Estimated by a model fitted to DFT

Calculations on a complex of P substituting for Hf and a C atom at an interstitial site in monoclinic HfO2 with ML-HSE06 (remark: shallow levels aren't counted) yield a transition level above valence band (-3/-5) of 5.68 eV.
With ML-estimated HSE06, we obtain for the O_i defect and interstitial Cu side by side in diamond cubic Si [Fd-3m] (remark: shallow levels aren't counted) a transition level above valence band (+1/0) of 1.07 eV.
Calculations on the Zr_Al-N_i complex in α-Al2O3 with ML-predicted HSE06 (remark: shallow levels aren't counted) yield a thermodynamic charge transition level (+3/+2) from the valence band of 0.91 eV.